Compound & Space group & Theory & Formation enthalpy [eV atom⁻¹] \\
\hline
Ra2HCl2F & No. 129 & ML-r2SCAN & -2.69 \\